NaCl(110)/BaV(10-10) [P-62m], fit 2 / ML-r2SCAN+rVV10 with HSE06 band edges / valence band offset Ev(film) − Ev(substrate) -5.1 eV
CaMg₂Sb₂(0001)/Al₂S₃(0001) [R-3c] / ML-r2SCAN+rVV10 with HSE06 band edges / valence band offset Ev(film) − Ev(substrate) 2.7 eV
MgGeP₂(001)/Ca₂ZnN₂(001) / ML-r2SCAN+rVV10 with HSE06 band edges / valence band offset Ev(film) − Ev(substrate) -0.3 eV
MgGeAs₂(001)/RbNdSe₂(10-11) / ML-r2SCAN+rVV10 with HSE06 band edges (remark: 4f levels left out) / valence band offset Ev(film) − Ev(substrate) 1.0 eV
BiSe₂(100)/PbF₂(110), fit 2 / ML-r2SCAN+rVV10 with HSE06 band edges / valence band offset Ev(film) − Ev(substrate) 2.4 eV
AgTcO₄(001)/NiBr₂(0001) / ML-r2SCAN+rVV10 with HSE06 band edges / valence band offset Ev(film) − Ev(substrate) -0.3 eV
Fdd2 Ag2O3(010) on Fm-3m PbTe(111) / ML-r2SCAN+rVV10 with HSE06 band edges / valence band offset Ev(film) − Ev(substrate) -1.5 eV
CoPaO₂(01-12) [R-3m]/AgGaS₂(101) / ML-r2SCAN+rVV10 with HSE06 band edges / valence band offset Ev(film) − Ev(substrate) 0.9 eV
t-ZrO₂(001)/RbLaO₂(10-14) / ML-r2SCAN+rVV10 with HSE06 band edges / valence band offset Ev(film) − Ev(substrate) -1.8 eV
NiSi₃P₄(101)/GeSb₂Te₄(0001) / ML-r2SCAN+rVV10 with HSE06 band edges / valence band offset Ev(film) − Ev(substrate) -0.3 eV
BeSe(110)/Y₂Si₂O₇(110) / ML-r2SCAN+rVV10 with HSE06 band edges / valence band offset Ev(film) − Ev(substrate) 3.0 eV
PbSe(111)/CdF₂(111) / ML-r2SCAN+rVV10 with HSE06 band edges / valence band offset Ev(film) − Ev(substrate) 5.0 eV